ML estimates for materials that may not exist.

| Formula | Symmetry | Functional | ε″ (interband, 2 eV) |
|---|---|---|---|
| Ga2Pt3Si4 | Pmmn, no. 59 | ML-r²SCAN | 14 |
| Pt6FeCr | P4/mmm, no. 123 | ML-r²SCAN | 30 |
| Hf4Nb3B6Pt20C4 | Fm-3m, no. 225 | ML-r²SCAN | 23 |
| Zn5LaCaSi2 | P4/mmm, no. 123 | ML-r²SCAN | 26 |
| Ti4CN3 | C2/m, no. 12 | ML-r²SCAN | 3.0 |
| TeCu2P | Cmcm, no. 63 | ML-r²SCAN | 9 |
| BaSi3Pt4Rh2 | Cm, no. 8 | ML-r²SCAN | 20 |
| Au8Yb3 | Immm, no. 71 | ML-r²SCAN | 14 |
| Pr2Au2Ge | C2/m | ML-r²SCAN | 15 |
| AlNb6Sb | Pm-3, no. 200 | ML-r²SCAN | 26 |
| Pd3Bi2Sc6Te | C2/m, no. 12 | ML-r2SCAN+rVV10 | 12 |
| La3Sb2S | Immm, no. 71 | ML-r2SCAN+rVV10 | 7 |